Estimated by a model fitted to DFT

Compound & Functional & Remark & Work of separation [J/m2] \\
\hline
I41/amd Mo2N(001) on Pm-3m ErMg(100) & estimated r²SCAN+rVV10 & - & 3.1 \\
film of Al3Sc (111) on PbF2 (111) & estimated r²SCAN+rVV10 & this method failed a lab check: a work of adhesion's change between two substrates & 1 \\
NiB (110)/ScGe (010) interface & estimated r²SCAN+rVV10 & - & 3.6 \\
Fe2B (101)/Pb (100) interface & estimated r²SCAN+rVV10 & - & 1.8 \\
YH2 (111)/cubic GaN (111)A interface & estimated r²SCAN+rVV10 & this method failed a lab check: work of separation & 2.8 \\
Sc(0001) on TiSi2(001) (C49 structure) & estimated r²SCAN+rVV10 & this method has passed no lab check, and failed one on pairs that react & 3.5 \\
Ta2O5 (100)/BaSnF6 (01-12) interface & estimated r²SCAN+rVV10 & - & 0.8 \\
MoP (0001)/Nb4O5 (101) interface & estimated r²SCAN+rVV10 & - & 3.3 \\
CaS (100)/La4Ti3O12 (10-14) interface & estimated r²SCAN+rVV10 & - & 0.7 \\
SmRh (110)/KAuO2 (010) interface & estimated r²SCAN+rVV10 & this method failed a lab check: work of separation & 0.9 \\
BaNb4O6 (001)/KN3 (001) interface & estimated r²SCAN+rVV10 & this method failed a lab check: work of separation & 0.9 \\
PtAl (100)/BeS (100) interface & estimated r²SCAN+rVV10 & this method failed a lab check: work of separation & 1.8 \\
ZrN (100)/TiAl (001) interface & estimated r²SCAN+rVV10 & - & 3.1 \\
film of La (001) on Ni2Si (101) & estimated r²SCAN+rVV10 & this method has passed no lab check, and failed one on pairs that react & 3.2 \\
ErMg (100)/Ru (10-10) interface & estimated r²SCAN+rVV10 & - & 4.1 \\
film of Cu (111) on IrSi (011) & estimated r²SCAN+rVV10 & this method has passed no lab check, and failed one on pairs that react & 3.2 \\
film of Zr (0001) on Mo2C (101) & estimated r²SCAN+rVV10 & this method has passed no lab check, and failed one on pairs that react & 4.6 \\
I41/amd Mo2N(101) on P-3m1 SnSe2(0001) & estimated r²SCAN+rVV10 & this method failed a lab check: work of separation & 3.1 \\
Fd-3m ZnGa2O4(100) on I4/mcm SrS2(112) & estimated r²SCAN+rVV10 & - & 1.5 \\
HfW2 (110)/TaIr3 (110) interface & estimated r²SCAN+rVV10 & - & 6.8 \\
InP (100)/TlCl (100) interface & estimated r²SCAN+rVV10 & - & 0.4 \\
Im-3m Ir3Ge7(110) on C2/m BaBiO3(111) & estimated r²SCAN+rVV10 & this method failed a lab check: work of separation & 2.1 \\
TiSi2 (001) [Fddd]/RbTbS2 (0001) interface & estimated r²SCAN+rVV10 & this method failed a lab check: work of separation & 0.3 \\
Ba3P14 (010)/BaTe2 (112) interface & estimated r²SCAN+rVV10 & - & 0.7 \\